Properties predicted by machine learning for possibly hypothetical materials.

When the cubic Ba$_{3}$SnO(110)/cubic PbSe(100) interface is calculated with ML-r2SCAN+rVV10 with HSE06 band edges (remark: this method failed a lab check), the Schottky barrier Φ$_{n}$ is -0.55 eV. When a (10$\bar{1}$1)-oriented surface of Cu$_{2}$HgF$_{6}$ [P$\bar{3}$1m] is calculated with ML-r2SCAN, the IP is 7.32 eV.